Estimated by a model fitted to DFT

{"compound": "bixbyite In2O3", "system": "Sc_In substitution beside Be at an In site", "method": "estimated HSE06", "binding energy (attraction positive) for Be_In(-1) + Sc_In(0) → Be_In–Sc_In(-1) [eV]": 0.08}
{"compound": "diamond cubic Si", "space_group": "Fd-3m", "system": "La on the Si sublattice adjacent to the As-on-Si substitution", "method": "ML-HSE06", "complex binding energy, As_Si(+1) + La_Si(0) → As_Si–La_Si(+1) [eV]": 0.69}
{"compound": "crystalline InGaZnO4, with Ga and Zn ordered in rows", "system": "Al on Ga's site next to Ca on Ga's site", "method": "ML-predicted HSE06", "binding energy (positive if they attract) (Fermi level at the conduction band's bottom) [eV]": 0.04}
{"compound": "HfO2", "space_group": "Pca21", "system": "lanthanum in place of one hafnium atom next to an extra, interstitial copper atom", "method": "ML-predicted HSE06", "remark": "shallow levels aren't counted", "ε(+2/+1) above the valence band maximum [eV]": 0.77}
{"compound": "cubic ZnTe", "system": "P on the Te sublattice immediately neighbouring Nb occupying one Zn site", "method": "ML-HSE06", "remark": "shallow levels aren't counted", "energy of the 0/-1 transition above the valence band top [eV]": 1.71}
{"compound": "β-Ga2O3", "system": "substitutional C on the O sublattice next to a Ni interstitial", "method": "ML-HSE06", "energy gain upon C_O(0) + Ni_i(+2) → C_O–Ni_i(+2) [eV]": 0.84}
{"compound": "cubic BAs", "space_group": "F-43m", "system": "nearest-neighbor pair of an O_As substitution and lithium at a boron site", "method": "ML-HSE06", "remark": "shallow levels aren't counted", "-1/-2 thermodynamic level (from VBM) [eV]": 1.65}
{"compound": "h-BN", "system": "W-on-B substitution paired with La occupying one B site at nearest-neighbour distance", "method": "ML-estimated HSE06", "neutral complex dissociation energy [eV]": 0.94}
{"compound": "wurtzite ZnO", "system": "Re on Zn's site next to Si on Zn's site", "method": "estimated HSE06", "remark": "shallow levels aren't counted", "charge transition level (+4/+3) below the conduction band minimum [eV]": 1.31}
{"compound": "α-Al2O3", "system": "first-neighbour pair formed by Te substituting for O and F at an interstitial site", "method": "surrogate HSE06", "remark": "shallow levels aren't counted", "+5/+4 thermodynamic level (from VBM) [eV]": 0.1}
{"compound": "monoclinic ZrO2", "space_group": "P21/c", "system": "nearest-neighbor pair of Ti on the Zr site and In replacing a Zr atom", "method": "ML-estimated HSE06", "neutral complex dissociation energy [eV]": 0.22}
{"compound": "rutile SnO2", "system": "Sc on Sn's site next to Y on Sn's site", "method": "ML-estimated HSE06", "binding energy (attraction positive) for Sc_Sn(0) + Y_Sn(0) → Sc_Sn–Y_Sn(0) [eV]": 0.87}
{"compound": "molybdenite (MoS2)", "space_group": "P63/mmc", "system": "interstitial O atom in the first coordination shell of a single N atom replacing S", "method": "ML-estimated HSE06", "binding energy for N_S(0) + O_i(0) → N_S–O_i(0) [eV]": 0.55}
{"compound": "HfZrO4", "space_group": "Pc", "system": "S substituting for O paired with W in place of one Hf atom, an ordered alloy", "method": "ML-HSE06", "binding energy (positive if they attract) (between neutral defects) [eV]": 0.62}
{"compound": "β-Si3N4", "system": "magnesium substituting for silicon paired with tellurium at a nitrogen site", "method": "ML-estimated HSE06", "defect-pair binding energy for Mg_Si(-1) + Te_N(+1) → Mg_Si–Te_N(0) [eV]": 2.31}
{"compound": "Si2N2O", "system": "Ru in interstitial configuration [+1], orthorhombic", "method": "ML-HSE06", "migration barrier [eV]": 0.62}
{"compound": "wurtzite AlN", "space_group": "P63mc", "system": "complex of an extra, interstitial chlorine atom and a manganese atom at an interstitial site", "method": "ML-predicted HSE06", "remark": "shallow levels aren't counted", "transition level below conduction band (+3/+2) [eV]": 4.47}
{"compound": "C", "space_group": "Fd-3m", "system": "nearest-neighbour configuration of N on the C sublattice and one Ga atom in place of a host C atom", "method": "surrogate HSE06", "pair binding energy (Ga_C(-1) + N_C(0) → Ga_C–N_C(-1)) [eV]": 1.66}
{"compound": "SiGe, ordered as zinc blende (the real alloy is random)", "system": "Ba_Ge-Sn_Ge complex", "method": "surrogate HSE06", "binding energy (positive if they attract) (Ba_Ge(+2) + Sn_Ge(0) → Ba_Ge–Sn_Ge(+2)) [eV]": 0.18}
{"compound": "cubic GaAs", "system": "one C atom in an interstitial position and substitutional Nb on the Ga site on neighbouring sites", "method": "ML-predicted HSE06", "binding energy for all-neutral constituents [eV]": 0.87}
{"compound": "α-quartz SiO2", "system": "Cu_i-O_i complex", "method": "estimated HSE06", "binding energy associated with Cu_i(-1) + O_i(-2) → Cu_i–O_i(-3) [eV]": -0.59}
{"compound": "3C-SiC", "space_group": "F-43m", "system": "N on C's site next to interstitial K", "method": "ML-estimated HSE06", "stabilization energy of the pair in N_C(+1) + K_i(+1) → N_C–K_i(+2) [eV]": -0.51}
{"compound": "cubic Y2O3", "system": "N_O-Si_O pair", "method": "estimated HSE06", "binding energy (positive if they attract) (N_O(-1) + Si_O(+4) → N_O–Si_O(+3)) [eV]": 3.29}
{"compound": "diamond-cubic Ge", "space_group": "Fd-3m", "system": "nearest-neighbor pair of a F_i interstitial and Re at a Ge site", "method": "estimated HSE06", "energy gain upon Re_Ge(+1) + F_i(-1) → Re_Ge–F_i(0) [eV]": 0.7}
{"compound": "zinc-blende ZnSe", "system": "complex of an As_Zn substitution and Na on the Zn site", "method": "ML-predicted HSE06", "charge-conserving binding energy for As_Zn(-1) + Na_Zn(-1) → As_Zn–Na_Zn(-2) [eV]": -0.18}
{"compound": "wurtzite GaN", "system": "nearest-neighbor pair of a Cl_i interstitial and Al substituting for Ga", "method": "ML-HSE06", "fixed-charge binding energy for Al_Ga(0) + Cl_i(0) → Al_Ga–Cl_i(0) [eV]": 0.29}
{"compound": "HfSiO4", "space_group": "I41/amd", "system": "Fe migration by the interstitial mechanism, zircon-type, charge +2", "method": "ML-predicted r2SCAN", "energy barrier for diffusion (excluding formation) [eV]": 0.55}
{"compound": "GeO2", "space_group": "P42/mnm", "system": "Pd interstitial carrying total charge +4, rutile", "method": "surrogate r2SCAN", "hopping barrier for long-range diffusion [eV]": 1.84}
{"compound": "zinc-blende InP", "system": "1NN complex of the Mn_i defect with the Ge-on-In substitution", "method": "ML-estimated HSE06", "binding energy (positive if they attract) (Fermi level at the conduction band's bottom) [eV]": 0.16}
{"compound": "wurtzite BeO", "space_group": "P63mc", "system": "In substituting for Be next to a C interstitial", "method": "surrogate HSE06", "remark": "shallow levels aren't counted", "transition level for -1/-3 relative to the VBM [eV]": 8.63}
{"compound": "rutile TiO2", "system": "Cu substituting for Ti next to Mn at a Ti site", "method": "ML-estimated HSE06", "remark": "shallow levels aren't counted", "ε(-1/-2) referenced to the valence band edge [eV]": 1.23}
{"compound": "bulk 2H-WS2", "system": "S_W-Ta_W complex", "method": "ML-predicted HSE06", "binding energy (positive if they attract) (S_W(0) + Ta_W(-1) + h⁺ → S_W–Ta_W(0)) [eV]": 0.3}